Estimates for ideal, clean interfaces

Crystal & Functional & Remark & W$_{sep}$ [J/m2] \\
\hline
Ir(110) with a TaN(10$\bar{1}$1) [P$\bar{6}$2m] overlayer & estimated r²SCAN+rVV10 & - & 4.28 \\
WO$_{3}$(001) with a ZnGa$_{2}$S$_{4}$(100) overlayer & estimated r²SCAN+rVV10 & - & 0.21 \\
Fm-3m Cu(100) on Pbcn W2C(010) & estimated r²SCAN+rVV10 & - & 3.79 \\
LuIr$_{2}$(110) with a WB(001) overlayer & estimated r²SCAN+rVV10 & - & 4.42 \\
Cu$_{3}$Ge(001) with a BaMoO$_{3}$(100) overlayer & estimated r²SCAN+rVV10 & - & 1.66 \\
Pnma TiB(001) on Pa-3 ZnSe2(100) & estimated r²SCAN+rVV10 & this method failed a lab check: work of separation & 3.06 \\
cubic C(100) with an Al$_{2}$Ge$_{2}$O$_{7}$(100) overlayer & estimated r²SCAN+rVV10 & - & 2.27 \\
Na(110) on TiSi-ended Ti5Si3(10−11) (Mn5Si3 structure) & estimated r²SCAN+rVV10 & this method has passed no lab check, and failed one on pairs that react & 1.18 \\
Ru$_{2}$B$_{3}$(10$\bar{1}$1) with a Na(100) overlayer & estimated r²SCAN+rVV10 & - & 1.67 \\
ZrTe(11$\bar{2}$0) with an Ag(100) overlayer & estimated r²SCAN+rVV10 & - & 1.39 \\
I4/mcm Pt3Ge(211) on I4/mcm TiSb2(112) & estimated r²SCAN+rVV10 & - & 2.63 \\
AlB$_{2}$(10$\bar{1}$2) with a V$_{3}$B$_{4}$(110) overlayer & estimated r²SCAN+rVV10 & - & 3.95 \\
ZrMo$_{2}$(110) with a Mg(10$\bar{1}$0) overlayer & estimated r²SCAN+rVV10 & - & 2.6 \\
TiO$_{2}$(101) [P4$_{2}$/mnm] with a V(111) overlayer & estimated r²SCAN+rVV10 & this method failed a lab check: work of separation & 3.63 \\
Pm-3m LaZn(110) on Fd-3m LaRh2(111) & estimated r²SCAN+rVV10 & - & 2.37 \\
Nb$_{5}$Se$_{4}$(110) with a PdTe$_{2}$(0001) overlayer & estimated r²SCAN+rVV10 & - & 0.75 \\
BaS(100) with a GdSb(100) overlayer & estimated r²SCAN+rVV10 & this method failed a lab check: work of separation & 1.12 \\
Fm-3m Au(111) on Pm-3m LiTl(111) & estimated r²SCAN+rVV10 & - & 1.74 \\
Rb$_{2}$Te(111) with a CoSi$_{2}$(111) overlayer & estimated r²SCAN+rVV10 & this method failed a lab check: work of separation & 0.51 \\
P4/mmm CoPt(001) on P63/mmc Ta3AlC2(0001) & estimated r²SCAN+rVV10 & - & 5.96 \\
ZrRh$_{3}$(100) with a TiIr$_{3}$(100) overlayer & estimated r²SCAN+rVV10 & - & 6.6 \\
Nb$_{3}$Sn(100) with a Ti$_{2}$O(0001) overlayer & estimated r²SCAN+rVV10 & - & 3.95 \\
P-31c Ti6O(0001) on Fm-3m Cu(100) & estimated r²SCAN+rVV10 & - & 4.31 \\
HfTe$_{3}$(001) with a Ti$_{3}$AlN(110) overlayer & estimated r²SCAN+rVV10 & - & 3.35 \\
K$_{2}$MgH$_{4}$(001) with a Ta$_{2}$Si(101) overlayer & estimated r²SCAN+rVV10 & this method failed a lab check: work of separation & 0.87 \\
ZnAs$_{2}$(100) with a SrPd$_{2}$(100) overlayer & estimated r²SCAN+rVV10 & this method failed a lab check: work of separation & 1.61 \\
Ga(010) on a HfC(001) substrate & estimated r²SCAN+rVV10 & this method has passed no lab check, and failed one on pairs that react & 2 \\
LaP(100) with a PbTe(100) overlayer & estimated r²SCAN+rVV10 & - & 0.67 \\
ScPtSb(100) with an YNiBi(100) overlayer & estimated r²SCAN+rVV10 & - & 2.22 \\
BaS$_{3}$(001) with a TaTe$_{4}$(100) overlayer & estimated r²SCAN+rVV10 & this method failed a lab check: work of separation & 0.33 \\
Ga$_{2}$AsP(100) [zincblende (110)] with a ScAlN$_{2}$(110) [wurtzite (10-10)] overlayer & estimated r²SCAN+rVV10 & - & 1.21 \\
P63/mmc Sm(0001) on P63mc Ru7B3(10-10) & estimated r²SCAN+rVV10 & - & 4.33 \\